* orthorhombic La₄O₄S₂Se (No. 38): ML-r²SCAN static dielectric constant 18.3
* silica(110) (rutile type) with a titanium aluminide (101) overlayer: ML-r2SCAN+rVV10 with HSE06 band edges electron barrier 3.37 eV
* melt-quenched amorphous Ga₄₄Ge₃₀As₂₆: ML-r²SCAN (remark: a learned potential made the glass) static dielectric constant 19.6
* trigonal Ba₂CoInO₉Sr₅ (No. 164), (0001)-oriented surface: ML-r²SCAN surface energy 0.71 J/m2
* monoclinic thallium rhodium iodide (TlRhI₆) (No. 5): ML-r2SCAN+rVV10 mean electron effective mass 1.09 m_e
* Au₃La/alumina interface: ML-r²SCAN (remark: a learned potential made the glass) unrelaxed work of separation 1.70 J/m²
* monoclinic indium scandium oxide (InSc₃O) (No. 14), (101̄)-oriented surface: ML-r²SCAN work function 3.40 eV
* hexagonal palladium indium arsenide (Pd₅InAs) (No. 190), neutral As vacancy, As-rich: ML-r²SCAN formation energy 3.19 eV